Estimates for ideal, clean interfaces

## interface between AgMg(110) and fluorite-structured CoSi2(110)
surrogate r2SCAN+rVV10 results
remark: this method has passed no lab check, and failed one on pairs that react
ideal work of separation: 2.27 J/m²

## Li(100) [Im-3m] on a Si(111) [Fd-3m] substrate
surrogate r2SCAN+rVV10 results
remark: this method failed a lab check: work of separation
ideal work of separation: 2.46 J/m²

## Mg2Si(110) [Fm-3m] on a HfO2(100) [P42/nmc] substrate
surrogate r2SCAN+rVV10 results
ideal work of separation: 1.51 J/m²

## MoC(10-11) [P-6m2] on a BeS(110) [F-43m] substrate
surrogate r2SCAN+rVV10 results
remark: this method failed a lab check: work of separation
ideal work of separation: 1.31 J/m²

## Fm-3m MgS(100) on R-3m Ge4As2Te7(0001)
surrogate r2SCAN+rVV10 results
ideal work of separation: 0.33 J/m²

## TaIr3(100) [Pm-3m] on a CuAu3(110) [Pm-3m] substrate
surrogate r2SCAN+rVV10 results
ideal work of separation: 4.16 J/m²

## HoHg(110) [Pm-3m] on a VN(100) [Fm-3m] substrate
surrogate r2SCAN+rVV10 results
ideal work of separation: 2.21 J/m²

## HfRu(110) [Pm-3m] on a Ca3WO6(10-1) [P21/c] substrate
surrogate r2SCAN+rVV10 results
remark: this method failed a lab check: work of separation
ideal work of separation: 2.58 J/m²

## Pt5Se4(001) [P21/c] on a Cr3C2(100) [Pnma] substrate
surrogate r2SCAN+rVV10 results
ideal work of separation: 2.75 J/m²

## ScPd3(110) [Pm-3m] on a NbIr(101) [P4/mmm] substrate
surrogate r2SCAN+rVV10 results
ideal work of separation: 3.67 J/m²

## P4/mbm Nb3B2(100) on F-43m BeS(111)A
surrogate r2SCAN+rVV10 results
remark: this method failed a lab check: work of separation
ideal work of separation: 3.21 J/m²

## Im-3m W(110) on Fm-3m NiSi2(110)
surrogate r2SCAN+rVV10 results
ideal work of separation: 4.38 J/m²

## Nb6C5(110) [C2/m] on a NdSe(100) [Fm-3m] substrate
surrogate r2SCAN+rVV10 results
ideal work of separation: 2.03 J/m²

## Ag(110) [Fm-3m] on a W2C(010) [Pbcn] substrate
surrogate r2SCAN+rVV10 results
ideal work of separation: 2.66 J/m²

## NbB2(0001) [P6/mmm] on a ZnTe(111)B [F-43m] substrate
surrogate r2SCAN+rVV10 results
remark: this method failed a lab check: work of separation
ideal work of separation: 2.45 J/m²

## Ti3Se4(10-10) [P63/m] on a Pb3O4(100) [Pbam] substrate
surrogate r2SCAN+rVV10 results
remark: this method failed a lab check: work of separation
ideal work of separation: 2.97 J/m²

## PdCu3(100) [Pm-3m] on a LaBi(100) [Fm-3m] substrate
surrogate r2SCAN+rVV10 results
ideal work of separation: 1.97 J/m²

## P-62m TaN(10-10) on R-3m MoB2(10-14)
surrogate r2SCAN+rVV10 results
ideal work of separation: 3.8 J/m²

## W5Si3(101) [I4/mcm] on a Ta2N(11-2-1) [P-31m] substrate
surrogate r2SCAN+rVV10 results
ideal work of separation: 4.6 J/m²

## Sr(001) on AlN(11−20) (wurtzite structure)
surrogate r2SCAN+rVV10 results
remark: this method failed its lab check
ideal work of separation: 1.24 J/m²

## Ta2Si(112) [I4/mcm] on a GaSe(0001) [P-6m2] substrate
surrogate r2SCAN+rVV10 results
remark: this method failed a lab check: work of separation
ideal work of separation: 1.32 J/m²

## W(110) [Im-3m] on a Rb2Te(110) [Fm-3m] substrate
surrogate r2SCAN+rVV10 results
remark: this method failed a lab check: work of separation
ideal work of separation: 0.95 J/m²

## P-6m2 NbN(10-12) on P-3m1 Li2CeP2(0001)
surrogate r2SCAN+rVV10 results
remark: this method failed a lab check: work of separation
ideal work of separation: 2.33 J/m²

## R-3c Ga2O3(01-12) on Pnma LaRhO3(110)
surrogate r2SCAN+rVV10 results
ideal work of separation: 2.15 J/m²

## interface between Sn(100) and rutile-structured MgF2(110)
surrogate r2SCAN+rVV10 results
remark: this method failed a lab check: a work of adhesion's change between two substrates
ideal work of separation: 0.34 J/m²

## Ni(111) [Fm-3m] on a Pm(0001) [P63/mmc] substrate
surrogate r2SCAN+rVV10 results
ideal work of separation: 3.58 J/m²

## FePt(100) [P4/mmm] on a Ga2Se3(010) [Cc] substrate
surrogate r2SCAN+rVV10 results
remark: this method failed a lab check: work of separation
ideal work of separation: 1.68 J/m²

## ThN(100) [Fm-3m] on a La3TaO7(001) [Cmcm] substrate
surrogate r2SCAN+rVV10 results
remark: this method failed a lab check: work of separation
ideal work of separation: 2.24 J/m²

## RuB2(100) [Pmmn] on a Bi2O2S(021) [Pnnm] substrate
surrogate r2SCAN+rVV10 results
remark: this method failed a lab check: work of separation
ideal work of separation: 1.54 J/m²

## interface between Tl(0001) and wolframite-structured ZnWO4(010)
surrogate r2SCAN+rVV10 results
remark: this method failed a lab check: a work of adhesion's change between two substrates
ideal work of separation: 0.5 J/m²

## Ir2P(100) [Fm-3m] on a Pt(110) [Fm-3m] substrate
surrogate r2SCAN+rVV10 results
ideal work of separation: 4.37 J/m²

## Ag(100) [Fm-3m] on a PdSi(011) [Pnma] substrate
surrogate r2SCAN+rVV10 results
ideal work of separation: 2.14 J/m²